Estimates for ideal, clean interfaces

P6/mmm CoSn(0001) on P63/mmc InSe(0001) / estimated r2SCAN+rVV10 (remark: this method failed a lab check: work of separation) / work of separation 1.02 J/m2
P63/mmc Hf (0001) grown on R-3 MnTiO3 (01-12) / estimated r2SCAN+rVV10 (remark: this method failed a lab check: work of separation) / work of separation 3.22 J/m2
Fm-3m NiSi2(111) on P-3m1 Sc2C(0001) / estimated r2SCAN+rVV10 / work of separation 3.17 J/m2
P63/mmc PtSb(10-11) on Pm-3m ZrIr3(100) / estimated r2SCAN+rVV10 / work of separation 3.42 J/m2
P4/mbm Nb3B2 (110) grown on P6222 TaGe2 (0001) / estimated r2SCAN+rVV10 / work of separation 4.17 J/m2
AlN (10−10) (wurtzite type) covered by CuAu (101) / estimated r2SCAN+rVV10 (remark: this method failed its lab check) / work of separation 1.93 J/m2
P63/mmc Pt2Si3 (0001) grown on Pm-3m BaSnO3 (110) / estimated r2SCAN+rVV10 (remark: this method failed a lab check: work of separation) / work of separation 2.56 J/m2
P6/mmm TiB2 (10-11) grown on Cmcm Pd3S (001) / estimated r2SCAN+rVV10 / work of separation 3.39 J/m2
P-6m2 WN (0001) grown on Pm-3m PaIr3 (111) / estimated r2SCAN+rVV10 / work of separation 6.12 J/m2
Cmcm Nb2B3 (111) grown on Im-3m Ta (100) / estimated r2SCAN+rVV10 / work of separation 4.29 J/m2
TiSi-ended Ti5Si3 (0001) (Mn5Si3 type) covered by Ru (0001) / estimated r2SCAN+rVV10 (remark: this method has passed no lab check, and failed one on pairs that react) / work of separation 5.32 J/m2
Fm-3m Pd(100) on I4/m Zr5Te4(110) / estimated r2SCAN+rVV10 / work of separation 2.6 J/m2
I41/amd ZrSiO4 (110) grown on R-3c ZnCO3 (10-14) / estimated r2SCAN+rVV10 / work of separation 0.37 J/m2
P-4m2 Si3Ge(210) [diamond structure (310)] on R-3m CsICl2(12-32) / estimated r2SCAN+rVV10 / work of separation 0.78 J/m2
C2/m Gd3BiO3 (100) grown on Pbam PbZrO3 (100) / estimated r2SCAN+rVV10 / work of separation 1.28 J/m2
Pnma Ir3Si4 (100) grown on Im-3m Ta (110) / estimated r2SCAN+rVV10 / work of separation 4.28 J/m2
Pm-3m TmAu (100) grown on P42/n Nb3Si (110) / estimated r2SCAN+rVV10 / work of separation 3.58 J/m2
Fm-3m NaBr (110) grown on I-42m Cu2ZnSiTe4 (001) / estimated r2SCAN+rVV10 / work of separation 0.44 J/m2
P21/m ZrTe3 (10-1) grown on Fd-3m Si (100) / estimated r2SCAN+rVV10 (remark: this method failed a lab check: work of separation) / work of separation 1.5 J/m2
I-42m Cu2ZnGeS4 (001) grown on Pmc21 AlGaN2 (100) [wurtzite (11-20)] / estimated r2SCAN+rVV10 / work of separation 1.48 J/m2
LiGaO2 (010) (β-NaFeO2 type) covered by Cu3Au (111) / estimated r2SCAN+rVV10 (remark: this method failed a lab check: a work of adhesion's change between two substrates) / work of separation 1.07 J/m2
I41/amd Sn (100) grown on R-3m KLaS2 (10-14) / estimated r2SCAN+rVV10 (remark: this method failed a lab check: work of separation) / work of separation 0.48 J/m2
I4/mcm Cr5B3(112) on P-3m1 Mg3Nb6O11(10-10) / estimated r2SCAN+rVV10 (remark: this method failed a lab check: work of separation) / work of separation 2.93 J/m2
Pn-3m Cu2O (110) grown on F-43m NbRuSb (110) / estimated r2SCAN+rVV10 / work of separation 2.37 J/m2